Every entry in this file is a machine-learned estimate of what the listed functional would return, not a calculated or measured result. Some random noise has been added.

At the ML-predicted DFT-HSE06 level, the association energy for neutral defects (positive if bound) for the complex formed by substitutional fluorine and titanium in an interstitial position (F_Ge–Tiᵢ) in diamond-cubic germanium (#227) is 2.67 eV.
Within the ML-predicted DFT-HSE06 approximation, the binding energy Eb (> 0 is attractive) for neutral defects for Mn on Si's site next to Te on C's site in 3C-SiC (F-43m) takes the value about 2.9 eV.
For H on Si's site next to Nb on Si's site in zinc-blende SiGe (F-43m, an ordered alloy), the E$_{b}$ (energy released on pairing) for neutral defects expected from ML-predicted DFT-HSE06 is 2.21 eV.
In the ML-predicted DFT-HSE06 description of an extra W atom between lattice sites bound to a complex of one vacancy and four Ga on adjoining lattice sites in diamond cubic Si (remark: all defects neutral), the interstitial-to-cluster binding energy is 2.20 eV.
The ML-predicted r2SCAN+rVV10 prediction for the relaxed work of adhesion of the Pt(001)/IrO2(110) stack with Ti at a dose of 1.3e15 cm^-2 between the layers (remark: this method has passed no lab check, and failed one on pairs that react) is 6.1 J m⁻².
When an interstitial Ni atom at the boundary between Si(001) and a film of a-Y0.8Sr0.2O1.4 (remark: an idealized interface; a learned potential made the glass) is treated with ML-predicted DFT-r2SCAN, the minimum segregation energy (interface minus semiconductor interior, at the most favourable site) is -0.1 eV.
Checked the ML-predicted DFT-HSE06 pair dissociation energy (energy needed to split the neutral pair into isolated neutral defects) for Cu occupying one Te site and the O adatom side by side in 1L-MoTe2 and got 1.7 eV.
We report the ML-predicted r2SCAN+rVV10 interfacial work of separation for Pb(111) in contact with B-ended TaB2(0001) across an interface containing an amount of H equivalent to 0.86 ML (remark: this method has passed no lab check, and failed one on pairs that react) as 0.6 J m⁻².
Question: For an interface between Y and SiGe(001) containing the Sc_i defect (remark: an idealized interface), what is the interface segregation energy in ML-predicted DFT-r2SCAN? Answer: -1.4 eV.
Here the complex binding energy (positive = bound) for neutral defects for a nearest-neighbor H_O–Ni_Ce pair in fluorite ceria is given by ML-predicted DFT-HSE06 as 0.5 eV.
In this work, the binding energy (positive if they attract) (between neutral defects) for a Co dopant on a Ge site next to a Ta dopant on a Ge site (Co_Ge–Ta_Ge) in zinc-blende SiGe (alloy in an ordered configuration) at the ML-predicted DFT-HSE06 level is 1.7 eV.
Entry for substitutional Sn on the Si site at the junction of LaGe (relaxed from COD 7222537) and Si(001) (remark: an idealized interface): ML-predicted DFT-r2SCAN segregation energy (energy change on moving the dopant from inside the semiconductor to its most stable interface site) = -0.9 eV.
At the ML-predicted r2SCAN+rVV10 level, the work of separation (relaxed separated slabs minus the joined interface, per unit area, with the impurity on its preferred side) for Sc2O3(110) coated with Au(001), with Mg at a dose of 1.2e15 cm^-2 at the boundary (remark: this method failed a lab check: a work of adhesion's change between two substrates) is about 2.0 J m⁻².
The table lists the ML-predicted DFT-HSE06 pairing energy (neutral pair from neutral constituents, positive = bound) for a complex of a Zn dopant on a Ge site and Cu at an interstitial site in zinc-blende SiGe (F-43m, no. 216, long-range-ordered alloy) as 1.81 eV.
The ML-predicted DFT-HSE06 attachment energy (one extra neutral interstitial joining a neutral cluster, positive if bound) for a vacancy with two Ga on neighbouring lattice sites in Si after capturing one C atom in an interstitial position is 5.4 eV.
Evaluating the segregation energy (minimum dopant energy over interface sites minus its energy within the semiconductor) for Sn occupying one Si site at the junction of Mo3Ge and Si(111) (remark: an idealized interface) with ML-predicted DFT-r2SCAN gives 0.0 eV.
For a system consisting of the vanadium interstitial neighboring Hf-site Mn in zircon-type HfSiO4, the ML-predicted DFT-HSE06 association energy (positive = bound) for neutral pair from neutral constituents is 8.97 eV.
The ML-predicted r2SCAN+rVV10 number for the relaxed work of separation (impurity left on the energetically preferred surface) of the Au(111)-on-Re-ended ReB2(0001) interface carrying 9.8 atoms of S per square nanometre (remark: this method has passed no lab check, and failed one on pairs that react) is 0.3 J m⁻².
